ML-r2SCAN predicts that Al8La2Pd (P4/mmm) has a bare Drude plasma energy of 4.58 eV.

ML-r2SCAN predicts that Bi2Hf3O25Y5 (P6_3/mmc) has a bare Drude plasma energy of 0.93 eV.

ML-r2SCAN predicts that Ag5Ga4Sn (C2/m) has a bare Drude plasma energy of 6.59 eV.

ML-r2SCAN gives CuGa4IrSc2 (Amm2) a bare Drude plasma energy of 3.87 eV.

ML-r2SCAN predicts that Mo3Al4Sn2 (C2) has a bare Drude plasma energy of 2.34 eV.

ML-r2SCAN gives TiCo2Pt3 (P4/mmm) a bare Drude plasma energy of 5.03 eV.

ML-r2SCAN predicts that Ge3SiSn2Y2Zn2 (I4_1md) has a bare Drude plasma energy of 4.56 eV.

ML-r2SCAN predicts that Co3Mn19Ti2Zn3 (Amm2) has a bare Drude plasma energy of 1.81 eV.

ML-r2SCAN gives As2Li4P5Pd4 (C2/m) a bare Drude plasma energy of 3.08 eV.

ML-r²SCAN+rVV10 predicts that Ba3Ni (P321) has a bare Drude plasma energy of 1.45 eV.

ML-r2SCAN gives Al4InLa5 (P4/mmm) a bare Drude plasma energy of 2.98 eV.

ML-r2SCAN gives CuIrZn2 (Fm-3m) a bare Drude plasma energy of 6.73 eV.

ML-r2SCAN gives Ga4SiSr2Zn3 (P-4m2) a bare Drude plasma energy of 4.84 eV.

ML-r2SCAN predicts that BiCa2Ga3Sc4 (P-4m2) has a bare Drude plasma energy of 2.01 eV.

ML-r2SCAN predicts that AlBaGa5Ir15Rh2Ta12 (Cmcm) has a bare Drude plasma energy of 2.73 eV.

ML-r2SCAN predicts that CaGdCu8Pd5 (I-4m2) has a bare Drude plasma energy of 4.06 eV.

ML-r2SCAN gives Al3Ni3Ag (Pm-3m) a bare Drude plasma energy of 6.85 eV.

ML-r2SCAN gives CoLuOPrSn (P-6m2) a bare Drude plasma energy of 2.00 eV.

ML-r2SCAN predicts that Ag3GaLa (P6_3/mmc) has a bare Drude plasma energy of 4.08 eV.

ML-r2SCAN predicts that MnPdSb (F-43m) has a bare Drude plasma energy of 5.61 eV.

ML-r2SCAN predicts that LaYTm2S4 (P2/m) has a bare Drude plasma energy of 5.88 eV.

ML-r2SCAN predicts that B4GaMgPt10 (P-6c2) has a bare Drude plasma energy of 3.70 eV.

ML-r2SCAN gives InMnPtS (C2/m) a bare Drude plasma energy of 3.00 eV.

ML-r2SCAN gives AgAu3Ta4Zr8 (Fmm2) a bare Drude plasma energy of 3.50 eV.

ML-r2SCAN gives Au4Sr5V (P4/mmm) a bare Drude plasma energy of 3.50 eV.

ML-r2SCAN predicts that Au24Ba4P7Te7 (P-3) has a bare Drude plasma energy of 2.23 eV.

ML-r2SCAN predicts that Al3CuInNiZr3 (P-6) has a bare Drude plasma energy of 2.39 eV.

ML-r2SCAN predicts that LaPdRhSb2 (P4/nmm) has a bare Drude plasma energy of 4.06 eV.

ML-r2SCAN gives Ba3Pt2Ni3 (Cmcm) a bare Drude plasma energy of 2.09 eV.

ML-r2SCAN predicts that CuMoNi2Zr4 (P4mm) has a bare Drude plasma energy of 3.95 eV.

ML-r2SCAN predicts that Ta2IrGe2 (C2/m) has a bare Drude plasma energy of 2.56 eV.

ML-r2SCAN gives Ag4Ga4In2Pd2Sc3 (P2/m) a bare Drude plasma energy of 4.04 eV.